Machine-learning estimates, not calculations

orthorhombic V3B4(112)/orthorhombic Ag3PS4(100) | ML-estimated r2SCAN+rVV10 (remark: this method failed a lab check: work of separation) | separation work 1.75 J m-2
monoclinic TiO(001)/trigonal Ag2F(01-11) | ML-estimated r2SCAN+rVV10 | separation work 2.97 J m-2
Rh(001)/BN(110) (zinc blende structure) | ML-estimated r2SCAN+rVV10 (remark: this method failed its lab check) | ideal work of separation (W_sep) 2.5 J m-2
Fm-3m Th(100) on P-1 HfZrO4(001) [baddeleyite (001)] | ML-estimated r2SCAN+rVV10 (remark: this method failed a lab check: work of separation) | separation work 2.41 J m-2
P63/mmc WB2(0001) on Pm-3m BaNbO3(100) | ML-estimated r2SCAN+rVV10 | separation work 2.94 J m-2
orthorhombic ZrPtGe(100)/tetragonal Pa(110) | ML-estimated r2SCAN+rVV10 | separation work 3.59 J m-2
Cmcm NiB(111) on Pmmn TaNi3(010) | ML-estimated r2SCAN+rVV10 | separation work 4.51 J m-2
orthorhombic GdGaO3(100)/rhombohedral SrCN2(01-12) | ML-estimated r2SCAN+rVV10 | separation work 1.65 J m-2
rhombohedral RbSmO2(0001)/tetragonal YVO4(100) | ML-estimated r2SCAN+rVV10 | separation work 0.52 J m-2
Pm-3m YZn(100) on Pm-3n Nb3Au(110) | ML-estimated r2SCAN+rVV10 | separation work 3.57 J m-2
TaN(11-20) (P-6m2)/cubic Nb(100) | ML-estimated r2SCAN+rVV10 | separation work 3.99 J m-2
trigonal Ag2BaS2(10-11)/cubic InP(100) | ML-estimated r2SCAN+rVV10 | separation work 0.9 J m-2
I-4 ZnAl2Te4(100) on F-43m CdS(110) | ML-estimated r2SCAN+rVV10 | separation work 0.19 J m-2
orthorhombic TaNi3(100)/orthorhombic Cu3Ge(100) | ML-estimated r2SCAN+rVV10 | separation work 4.02 J m-2
hexagonal Zr5Si3(0001)/hexagonal ScTe(10-10) | ML-estimated r2SCAN+rVV10 | separation work 1.44 J m-2
Cmcm HfTe5(010) on R-3m RbDyS2(11-20) | ML-estimated r2SCAN+rVV10 (remark: this method failed a lab check: work of separation) | separation work 0.35 J m-2
Ca(001) on KTaO3(110) (cubic perovskite structure) | ML-estimated r2SCAN+rVV10 (remark: this method failed a lab check: a work of adhesion's change between two substrates) | ideal work of separation (W_sep) 1.44 J m-2
I-42m Ag2BaGeS4(100) on R-3m Sr2NI(0001) | ML-estimated r2SCAN+rVV10 | separation work 0.64 J m-2
cubic YPd3(100)/rhombohedral LaCuO3(01-12) | ML-estimated r2SCAN+rVV10 | separation work 4.75 J m-2
cubic TiC(100)/orthorhombic OsAs2(101) | ML-estimated r2SCAN+rVV10 (remark: this method failed a lab check: work of separation) | separation work 2.86 J m-2
Mg(0001)/GeO2(100) (rutile structure) | ML-estimated r2SCAN+rVV10 (remark: this method failed a lab check: a work of adhesion's change between two substrates) | ideal work of separation (W_sep) 2.12 J m-2
orthorhombic Nb2C(100)/orthorhombic AlTaO4(010) | ML-estimated r2SCAN+rVV10 (remark: this method failed a lab check: work of separation) | separation work 2.41 J m-2
cubic CdTe(110)/orthorhombic AlTaO4(010) | ML-estimated r2SCAN+rVV10 | separation work 0.48 J m-2
cubic Au(111)/hexagonal K3As(0001) | ML-estimated r2SCAN+rVV10 (remark: this method failed a lab check: work of separation) | separation work 0.83 J m-2